Approximate values from a learned model for real and hypothetical materials (not first-principles results).

SrZn2Po3BS6 (space group P-3m1, trigonal) by ML-DFT-r2SCAN → mean sound speed 1.78 km/s
HfZrCr2Mo2 (space group Imma, orthorhombic) by ML-DFT-r2SCAN → mean sound speed 2.89 km/s
LaRe2Ga9 (space group P6/mmm, hexagonal) by ML-DFT-r2SCAN → mean sound speed 2.84 km/s
Ca3Te2S (space group Cmc21) by ML-r2SCAN+rVV10 → mean sound speed 2.07 km/s
Ba4AuGa (space group C2/c) by ML-DFT-r2SCAN → mean sound speed 1.27 km/s
Sr4Ga6SnGePd4 (space group R3, rhombohedral) by ML-DFT-r2SCAN → mean sound speed 2.23 km/s
Hf3Al2O (space group P4_132, cubic) by ML-DFT-r2SCAN → mean sound speed 3.44 km/s
Sc2Y2Ag3Zr (space group P-4m2, tetragonal) by ML-DFT-r2SCAN → mean sound speed 2.48 km/s
Co2NiMn (space group P4/mmm, tetragonal) by ML-DFT-r2SCAN → mean sound speed 3.77 km/s
Fe3B9Au4N4 (space group P-3m1, trigonal) by ML-DFT-r2SCAN → mean sound speed 3.27 km/s
ScSiSe3 (space group R-3, rhombohedral) by ML-r2SCAN+rVV10 → mean sound speed 2.41 km/s
Ra2LiMgGaTe9 (space group Cm, monoclinic) by ML-r2SCAN+rVV10 → mean sound speed 1.61 km/s
SrInBi (space group P3m1, trigonal) by ML-r2SCAN+rVV10 → mean sound speed 1.82 km/s
LaCu2GaSi (space group I4mm, tetragonal) by ML-DFT-r2SCAN → mean sound speed 3.27 km/s
PdV6Ag (space group P4/mmm, tetragonal) by ML-DFT-r2SCAN → mean sound speed 3.28 km/s
Hf4Zn3Al (space group Pmm2) by ML-DFT-r2SCAN → mean sound speed 2.83 km/s
Th2Mo2C3 (space group C2/m, monoclinic) by ML-DFT-r2SCAN → mean sound speed 3.32 km/s
MnZnRhAl (space group F-43m, cubic) by ML-DFT-r2SCAN → mean sound speed 3.00 km/s
BaGa4Ag (space group F-43m) by ML-DFT-r2SCAN → mean sound speed 1.75 km/s
Ba8SrLa7Co48 (space group Pmc2_1, orthorhombic) by ML-DFT-r2SCAN → mean sound speed 1.92 km/s
Ga3Co5Cu3NiRh2 (space group P6_3/mmc, hexagonal) by ML-DFT-r2SCAN → mean sound speed 3.09 km/s
CrOs2Rh2 (space group R-3m, rhombohedral) by ML-DFT-r2SCAN → mean sound speed 3.61 km/s
Zn3Fe7I7N10 (space group P-1, triclinic) by ML-DFT-r2SCAN → mean sound speed 1.76 km/s
La6GeAs2Te3 (space group C2/m, monoclinic) by ML-r2SCAN+rVV10 → mean sound speed 2.68 km/s